{"formula": "TmMoO4F", "sg": "C2/m", "case": "Pt on Mo's site", "xc": "ML-HSE06", "remark": "further charges may be stable; 4f levels left out", "(0/-1) CTL above the VBM [eV]": 2.44}
{"formula": "ZnCN2", "sg": "I-42d", "case": "Li on Zn's site", "xc": "ML-r²SCAN with HSE06 band edges", "remark": "further charges may be stable", "(0/-1) CTL above the VBM [eV]": 1.06}
{"formula": "Ag3SbSe4", "sg": "Pmn21", "case": "missing silver atom", "xc": "ML-HSE06", "remark": "further charges may be stable", "(0/-1) CTL above the VBM [eV]": 0.06}
{"formula": "zinc selenide", "sg": "F-43m", "case": "lithium incorporated on the zinc sublattice", "xc": "ML-r²SCAN with HSE06 band edges", "remark": "further charges may be stable", "(0/-1) CTL above the VBM [eV]": 0.13}
{"formula": "Li3TaO4", "sg": "I-43m", "case": "Ta on Li's site", "xc": "ML-r²SCAN with HSE06 band edges", "remark": "further charges may be stable", "(0/-1) CTL above the VBM [eV]": 4.99}
{"formula": "Sm12Tm12SiGeO40", "sg": "I23", "case": "Sr on Sm's site", "xc": "ML-r²SCAN with HSE06 band edges", "remark": "further charges may be stable; 4f levels left out", "(0/-1) CTL above the VBM [eV]": 1.06}
{"formula": "FrIF6", "sg": "R-3", "case": "copper in an interstitial position", "xc": "ML-HSE06", "remark": "further charges may be stable", "(0/-1) CTL above the VBM [eV]": 4.06}
{"formula": "Cs2LaGdS4", "sg": "P-3m1", "case": "missing lanthanum atom", "xc": "ML-r²SCAN+rVV10 with HSE06 band edges", "remark": "further charges may be stable", "(0/-1) CTL above the VBM [eV]": 1.13}
{"formula": "BaPdS2", "sg": "Cmcm", "case": "potassium incorporated on the barium sublattice", "xc": "ML-r²SCAN+rVV10 with HSE06 band edges", "remark": "further charges may be stable", "(0/-1) CTL above the VBM [eV]": 0.17}
{"formula": "Ba4Zn3Cu3F20", "sg": "C2/m", "case": "missing fluorine atom", "xc": "ML-r²SCAN with HSE06 band edges", "remark": "further charges may be stable", "(0/-1) CTL above the VBM [eV]": 4.31}
{"formula": "ordered Ga0.25Al0.75As", "sg": "P-43m", "case": "platinum incorporated on the arsenic sublattice", "xc": "ML-HSE06", "remark": "further charges may be stable", "(0/-1) CTL above the VBM [eV]": 1.03}
{"formula": "Rb2HfSi2O7", "sg": "P-1", "case": "hafnium-on-silicon antisite defect", "xc": "ML-DD-RSH-CAM", "remark": "further charges may be stable", "(0/-1) CTL above the VBM [eV]": 8.04}
{"formula": "magnesium scandium selenide", "sg": "Fd-3m", "case": "cobalt incorporated on the magnesium sublattice", "xc": "ML-r²SCAN with HSE06 band edges", "remark": "further charges may be stable", "(0/-1) CTL above the VBM [eV]": 1.85}
{"formula": "Sr2LaBiO6", "sg": "R-3", "case": "strontium-on-bismuth antisite defect", "xc": "ML-DD-RSH-CAM", "remark": "further charges may be stable", "(0/-1) CTL above the VBM [eV]": 2.33}
{"formula": "yttrium oxide", "sg": "Ia-3", "case": "rhodium incorporated on the yttrium sublattice", "xc": "ML-HSE06", "remark": "further charges may be stable", "(0/-1) CTL above the VBM [eV]": 3.08}
{"formula": "barium sulfite", "sg": "Pnma", "case": "sodium incorporated on the barium sublattice", "xc": "ML-r²SCAN with HSE06 band edges", "remark": "further charges may be stable", "(0/-1) CTL above the VBM [eV]": 1.30}
{"formula": "Ba5TeS4", "sg": "R-3m", "case": "S vacancy", "xc": "ML-HSE06", "remark": "further charges may be stable", "(0/-1) CTL above the VBM [eV]": 2.63}
{"formula": "monocalcium aluminate", "sg": "P21/c", "case": "aluminum-on-calcium antisite defect", "xc": "ML-r²SCAN with HSE06 band edges", "remark": "further charges may be stable", "(0/-1) CTL above the VBM [eV]": 5.67}
{"formula": "ErMoO4F", "sg": "P21/c", "case": "Co on Er's site", "xc": "ML-r²SCAN with HSE06 band edges", "remark": "further charges may be stable; 4f levels left out", "(0/-1) CTL above the VBM [eV]": 2.37}
{"formula": "BeZnSi2As4", "sg": "I-4", "case": "phosphorus incorporated on the silicon sublattice", "xc": "ML-HSE06", "remark": "further charges may be stable", "(0/-1) CTL above the VBM [eV]": 1.66}
{"formula": "molybdenum dinitride", "sg": "R3m", "case": "missing molybdenum atom", "xc": "ML-HSE06", "remark": "further charges may be stable", "(0/-1) CTL above the VBM [eV]": 0.44}
{"formula": "Zn3TeS2", "sg": "Cc", "case": "nitrogen incorporated on the sulfur sublattice", "xc": "ML-HSE06", "remark": "further charges may be stable", "(0/-1) CTL above the VBM [eV]": 0.07}
{"formula": "lanthanum oxyselenide", "sg": "I4/mmm", "case": "nitrogen incorporated on the oxygen sublattice", "xc": "ML-HSE06", "remark": "further charges may be stable", "(0/-1) CTL above the VBM [eV]": 0.59}
{"formula": "AlInAg2TeS3", "sg": "P-1", "case": "missing tellurium atom", "xc": "ML-r²SCAN+rVV10 with HSE06 band edges", "remark": "further charges may be stable", "(0/-1) CTL above the VBM [eV]": 1.35}
{"formula": "C7H7ClN4", "sg": "P21/c", "case": "rhodium incorporated on the chlorine sublattice", "xc": "ML-r²SCAN+rVV10 with HSE06 band edges", "remark": "further charges may be stable", "(0/-1) CTL above the VBM [eV]": 2.78}
{"formula": "Li6Sm(BO3)3", "sg": "P21/c", "case": "O vacancy", "xc": "ML-HSE06", "remark": "further charges may be stable; 4f levels left out", "(0/-1) CTL above the VBM [eV]": 6.08}
{"formula": "WGeSe2S2", "sg": "P-6m2", "case": "cobalt incorporated on the tungsten sublattice", "xc": "ML-r²SCAN+rVV10 with HSE06 band edges", "remark": "further charges may be stable", "(0/-1) CTL above the VBM [eV]": 0.70}
{"formula": "As2Te3", "sg": "P-1", "case": "As on Te's site", "xc": "ML-r²SCAN+rVV10 with HSE06 band edges", "remark": "further charges may be stable", "(0/-1) CTL above the VBM [eV]": 0.27}
{"formula": "aluminum nitride", "sg": "P42/mnm", "case": "silicon incorporated on the nitrogen sublattice", "xc": "ML-r²SCAN with HSE06 band edges", "remark": "further charges may be stable", "(0/-1) CTL above the VBM [eV]": 3.04}
{"formula": "Ag6W3O8(TeO3)4", "sg": "C2/c", "case": "V on W's site", "xc": "ML-r²SCAN with HSE06 band edges", "remark": "further charges may be stable", "(0/-1) CTL above the VBM [eV]": 0.99}
{"formula": "dibismuth trimolybdenum dodecaoxide", "sg": "Pba2", "case": "nitrogen incorporated on the oxygen sublattice", "xc": "ML-r²SCAN with HSE06 band edges", "remark": "further charges may be stable", "(0/-1) CTL above the VBM [eV]": 1.34}
{"formula": "germanium nitride", "sg": "Fd-3m", "case": "carbon incorporated on the nitrogen sublattice", "xc": "ML-HSE06", "remark": "further charges may be stable", "(0/-1) CTL above the VBM [eV]": 1.21}